Surrogate-model predictions for known or invented materials.

| Compound | Symmetry | Case | Theory | Remark | Result |
|---|---|---|---|---|---|
| YCsO2 | Cmcm | - | ML-DFT-r2SCAN | - | ε∞ 3.45 |
| ScRb3O3 | P2_13 | - | ML-DFT-r2SCAN | - | ε∞ 2.89 |
| AlScBa2 | P4mm | - | ML-DFT-r2SCAN | - | plasma frequency 2.03 eV |
| ReSi/Cd2SeTe(110) stack | - | - | ML-r²SCAN with HSE06 band edges | this method failed a lab check | φBn -0.09 eV |
| BeRh2Se4 | Fd-3m | Se on Be's site, in the growth that favours it most | ML-r²SCAN with HSE06 band edges | further charges may be stable | E_form (EF at midgap) 1.76 eV |
| In0.75Al0.25P0.9375Sb0.0625/In0.25Al0.75As on InP(110) | - | - | ML-HSE06+SOC | this method failed a lab check | conduction-band offset (second layer minus the first layer) 0.29 eV |
| Pd3In2O2 | I213 | - | ML-DFT-r2SCAN | - | ρ(300 K) 32.3 uOhm cm |
| junction between Si1−xGex (x = 0.875) and Zn0.3125Cd0.625Mg0.0625S, strained to AlAs (001) | - | - | ML-HSE06+SOC | this method failed a lab check | valence-band offset (first layer minus the second layer) 1.98 eV |
| Ca5SrS6 | C2/m | strontium-site silver, in the growth regime where the defect forms most readily | ML-r²SCAN with HSE06 band edges | further charges may be stable | E_form (EF at midgap) 0.19 eV |
| GaBaGe4N7 | C222_1 | - | ML-DFT-r2SCAN | - | electronic part of the relative permittivity at the r²SCAN level 5.21 |
| Zn2BeAs2 | I-42d | - | ML-DFT-r2SCAN | - | formation energy from the elements -0.20 eV/atom |
| amorphous SiO2/HfO2 with an oxide layer of 75% P and 25% Sn | - | - | ML-DFT-r2SCAN | a learned potential made the glass; this method failed a lab check; the HfO2 is largely crystalline | Vth change -0.425 V |
| magnesium boron nitride (Mg3BN3) | P4/mmm | (110) slab | ML-DFT-r2SCAN | - | VBM depth below vacuum 3.62 eV |
| Pd2BaSb | P6_3/mmc | (0001) slab | ML-DFT-r2SCAN | - | work function Φ 1.54 eV |
| Pt2Zr4BaC3 | P-1 | - | ML-DFT-r2SCAN | - | modulus of elasticity in shear 55 GPa |
| SrAu2O4(110) [I4_1/a] with a HfO2(100) [P4_2/nmc] overlayer | - | - | ML-r²SCAN+rVV10 with HSE06 band edges | - | valence-band offset (film minus the substrate) -0.81 eV |